In what follows, the ML-estimated volume per atom of Y2Cu2GeS7 is taken as 20.2 Å³/atom.